Approximate values from a learned model for possibly hypothetical materials (not simulated directly)

Calculations on Ru migration by the vacancy mechanism in Ba10RuO11 [Immm] (charge: 2, path: the easiest) with ML-HSE06 on a learned potential's paths yield a migration barrier of 2.29 eV.

With ML-r2SCAN+rVV10 on a learned potential's paths, we obtain for Rb migration by the vacancy mechanism in RbThO2Cl [P21/m] (charge: 1, path: the easiest) a migration barrier of 0.70 eV.

With ML-r2SCAN+rVV10 on a learned potential's paths, we obtain for oxygen diffusion via vacancies in Sb$_{3}$O$_{2}$Te$_{3}$ [I4/mmm] (ion charge: -2, path: the easiest) a migration barrier of 0.55 eV.

Calculations on oxygen diffusion via vacancies in lanthanum orthoniobate [C2/c] (ion charge: -2, path: the easiest) with ML-r2SCAN on a learned potential's paths yield a migration barrier of 0.47 eV.

Calculations on iridium diffusion via vacancies in IrAu [R-3m] (path: the easiest) with ML-r2SCAN on a learned potential's paths yield a migration barrier of 2.00 eV.

Calculations on selenium diffusion via vacancies in yttrium monoselenide [R3m] (path: the easiest) with ML-r2SCAN on a learned potential's paths yield a migration barrier of 2.22 eV.

With ML-HSE06 on a learned potential's paths, we obtain for calcium diffusion via vacancies in Ca$_{2}$RhSbO$_{6}$ [I4$_{1}$md] (ion charge: 2, path: the easiest) a migration barrier of 1.63 eV.

With ML-HSE06 on a learned potential's paths, we obtain for silver diffusion via vacancies in Ag$_{2}$CdGeO$_{4}$ [Pmn2$_{1}$] (ion charge: 1, path: the easiest) a migration barrier of 0.26 eV.

Calculations on Ir migration by the interstitial mechanism in Zr5IrTe3 [C2/m] (path: the easiest) with ML-r2SCAN on a learned potential's paths yield a migration barrier of 1.25 eV.

With ML-r2SCAN on a learned potential's paths, we obtain for oxygen diffusion via vacancies in strontium molybdate(VI) [I4$_{1}$/a] (ion charge: -2, path: the easiest) a migration barrier of 0.70 eV.

With ML-r2SCAN on a learned potential's paths, we obtain for migration of the thallium interstitial in Ba$_{14}$Nb$_{4}$Tl$_{6}$C$_{3}$O$_{39}$ [Cm] (ion charge: 2, path: the easiest) a migration barrier of 0.39 eV.

With ML-r2SCAN+rVV10 on a learned potential's paths, we obtain for Al migration by the interstitial mechanism in KAlGa3Sb4P [P-43m] (charge: 3, path: the easiest) a migration barrier of 0.64 eV.